Estimates from a network trained on simulations for real and hypothetical materials (not simulated directly):

[ML-r2SCAN] PtIn₂ on 4H-SiC (0001): γ_int = 1.77 J m-2
[ML-r²SCAN+rVV10 with HSE06 band edges] Sb (011̄2)/1L-MoTe₂ (remark: this method failed a lab check): Schottky barrier to the conduction band = 0.53 eV
[ML-r2SCAN] rhombohedral Sr₈Ga₃PdAu₄N₄ in R3m, no. 160: estimated electronic band gap = 0.00 eV
[ML-PBEsol] Y2V4GePb in P-3m1, (01-12) surface: surface formation energy = 1.43 J m-2
[ML-r²SCAN on a learned potential's paths] Zr15U12NbC28 in Cmcm, C migration by the vacancy mechanism, path: the easiest: migration energy = 2.81 eV
[ML-r²SCAN+rVV10] amorphous Ta91Ba5Nb4 oxide (remark: a learned potential made the glass): formation energy relative to the pure elements = -3.05 eV atom⁻¹
[ML-r2SCAN] tetragonal NdScGe in I4/mmm, no. 139 (remark: without LO-TO splitting): highest phonon wavenumber at q = 0 (without LO–TO splitting) = 235 cm⁻¹
[ML-r2SCAN] monoclinic Zr₂CuGa₃ in Cm, no. 8: formation energy from the elements = -0.59 eV atom⁻¹
[ML-r2SCAN] hexagonal Ti₉Re₃N₄ in P6̄, no. 174: intrinsic resistivity at 300 K = 68 μΩ-cm
[ML-r²SCAN+U] monoclinic Mg₃In₂O₆ in C2/m, no. 12: formation energy from the elements = -2.40 eV atom⁻¹
[ML-HSE06+SOC] interface of In₀.₅Ga₀.₅P with Al₀.₂₅Ga₀.₇₅As, pseudomorphic on GaAs(001) (remark: this method failed a lab check): conduction band discontinuity ΔEc (positive if higher in Al₀.₂₅Ga₀.₇₅As) = 0.02 eV
[ML-HSE06+SOC] interface of Si with Si₀.₇₈₁₂₅Ge₀.₂₁₈₇₅, pseudomorphic on Si₀.₉₃Ge₀.₀₇(110) (remark: this method failed a lab check): conduction band discontinuity ΔEc (positive if higher in Si₀.₇₈₁₂₅Ge₀.₂₁₈₇₅) = 0.07 eV